Estimates from a network trained on simulations for possibly hypothetical materials.

ML-r²SCAN run on CuAgZnAl (Cc) finished: spin-orbit-corrected cohesive energy E_coh = 3.05 eV/atom
ML-r²SCAN run on Co3Ga4 (C2/m) finished: spin-orbit-corrected cohesive energy E_coh = 3.73 eV/atom
ML-r²SCAN run on triclinic Pd₄Ag₇Ni (P1̄) finished: spin-orbit-corrected cohesive energy E_coh = 3.47 eV/atom
ML-r²SCAN+rVV10 run on monoclinic BaRhAuSb₂ (P2₁/m) finished: spin-orbit-corrected cohesive energy E_coh = 4.20 eV/atom
ML-r²SCAN+rVV10 run on Cu2AlSiTe4 (I-42m) finished: spin-orbit-corrected cohesive energy E_coh = 3.36 eV/atom
ML-r²SCAN run on tetragonal Ni₇InP₂ (I4/mmm) finished: spin-orbit-corrected cohesive energy E_coh = 4.47 eV/atom
ML-r²SCAN run on La2YTe3 (P-62m) finished: spin-orbit-corrected cohesive energy E_coh = 4.71 eV/atom
ML-r²SCAN run on Y2TiAg3Al4 (P-4m2) finished: spin-orbit-corrected cohesive energy E_coh = 3.94 eV/atom
ML-r²SCAN+rVV10 run on MgSn3As (C2/m) finished: spin-orbit-corrected cohesive energy E_coh = 3.05 eV/atom
ML-r²SCAN run on Ca3AgSn (Cmcm) finished: spin-orbit-corrected cohesive energy E_coh = 2.91 eV/atom
ML-r²SCAN run on rhombohedral Fe₃CrTc₂ (R3̄c) finished: spin-orbit-corrected cohesive energy E_coh = 4.80 eV/atom
ML-r²SCAN run on BaAu4Ir (C2/m) finished: spin-orbit-corrected cohesive energy E_coh = 4.04 eV/atom
ML-r²SCAN run on monoclinic InSeO(VO₄) (C2/c) finished: spin-orbit-corrected cohesive energy E_coh = 4.66 eV/atom
ML-r²SCAN run on orthorhombic ZnRu₂Sn₂ (Pmmn) finished: spin-orbit-corrected cohesive energy E_coh = 4.04 eV/atom
ML-r²SCAN run on monoclinic NaLa₂ReO₆ (P2₁/c) finished: spin-orbit-corrected cohesive energy E_coh = 6.12 eV/atom
ML-r²SCAN run on tetragonal CaLa₃Ni₄ (P4/mmm) finished: spin-orbit-corrected cohesive energy E_coh = 4.14 eV/atom
ML-r²SCAN+rVV10 run on C15H15FN2OS (Cc) finished: spin-orbit-corrected cohesive energy E_coh = 4.91 eV/atom
ML-r²SCAN run on monoclinic Mg₂CoIn (P2₁/m) finished: spin-orbit-corrected cohesive energy E_coh = 2.58 eV/atom
ML-r²SCAN+rVV10 run on Ca2HgSb2 (Cmc21) finished: spin-orbit-corrected cohesive energy E_coh = 3.02 eV/atom
ML-r²SCAN+rVV10 run on Ba2Cu2Se2S (C2/m) finished: spin-orbit-corrected cohesive energy E_coh = 4.44 eV/atom
ML-r²SCAN+rVV10 run on hexagonal BaNiB (P6̄m2) finished: spin-orbit-corrected cohesive energy E_coh = 4.59 eV/atom
ML-r²SCAN run on cubic TiBe₂Al₃V₂ (Fm3̄m) finished: spin-orbit-corrected cohesive energy E_coh = 4.24 eV/atom
ML-r²SCAN run on orthorhombic AuPt₆Pd₅ (Cmmm) finished: spin-orbit-corrected cohesive energy E_coh = 4.57 eV/atom
ML-r²SCAN run on cubic FeCoBe₂ (Fm3̄m) finished: spin-orbit-corrected cohesive energy E_coh = 4.35 eV/atom
ML-r²SCAN run on tetragonal Mn₂Zn₇Fe₂P₆ (I4mm) finished: spin-orbit-corrected cohesive energy E_coh = 3.02 eV/atom
ML-r²SCAN run on orthorhombic La₂Cu₃Sn₅Ru (Cmc2₁) finished: spin-orbit-corrected cohesive energy E_coh = 4.15 eV/atom
ML-r²SCAN run on orthorhombic Zr₃NbFeAg (Immm) finished: spin-orbit-corrected cohesive energy E_coh = 5.06 eV/atom
ML-r²SCAN run on Dy3Ru2Ge3 (Cmcm) finished: spin-orbit-corrected cohesive energy E_coh = 5.30 eV/atom
ML-r²SCAN run on SrTbCuGe2 (I-4m2) finished: spin-orbit-corrected cohesive energy E_coh = 4.14 eV/atom
ML-r²SCAN+rVV10 run on tetragonal Cu₂Ni₂Te₃S (P4/nbm) finished: spin-orbit-corrected cohesive energy E_coh = 3.56 eV/atom
ML-r²SCAN run on monoclinic Ta₂MnFe₇Rh₂ (P2/m) finished: spin-orbit-corrected cohesive energy E_coh = 5.20 eV/atom
ML-r²SCAN+rVV10 run on rhombohedral Y₃FeBiSb₂Se₅ (R3̄m) finished: spin-orbit-corrected cohesive energy E_coh = 4.44 eV/atom